Values estimated by a neural network for real and hypothetical materials (not calculations):

tetragonal V₅WCr₄ (space group P4/mmm, No. 123) by ML-r2SCAN => elastic stiffness constant C11 298 GPa
K7CaLu2B15O30 (space group R32) by ML-r2SCAN => elastic stiffness constant C11 83 GPa
tetragonal Sn₅Ru₃Rh₁₂N₁₀ (space group P4/mmm, No. 123) by ML-r2SCAN => elastic stiffness constant C11 408 GPa
Mn4AgZn (space group P4/mmm) by ML-r2SCAN => elastic stiffness constant C11 138 GPa
orthorhombic InCrTe₃ (space group Pnma, No. 62) by ML-r2SCAN => elastic stiffness constant C11 43 GPa
cubic Cd₃BaS₄ (space group P-43m, No. 215) by ML-r2SCAN => elastic stiffness constant C11 66 GPa
SbCuFe2 (space group P4/mmm) by ML-r2SCAN => elastic stiffness constant C11 165 GPa
orthorhombic MnW₃Al (space group Amm2, No. 38) by ML-r2SCAN => elastic stiffness constant C11 404 GPa